crystal	space group	system	functional	electron affinity [eV]
(101)-oriented BeZn3Se4 surface	I-42m, No. 121	from the bulk band edges	ML-HSE	3.51